Compound  Theory  Remark  Result
amorphous SiO$_2$/HfO$_2$ interface with 3.6×10¹⁴ vanadium atoms per cm² added as an oxide layer  ML-r2SCAN  a learned potential made the glass; this method failed a lab check; the HfO2 is largely crystalline  threshold-voltage change (ΔV$_{TH}$) -0.233 V
P212121 BaSiO3(001) on I41/a BaAu2O4(112)  ML-r2SCAN+rVV10 with HSE06 band edges  -  valence band step from BaAu$_2$O$_4$ to BaSiO$_3$ -1.05 eV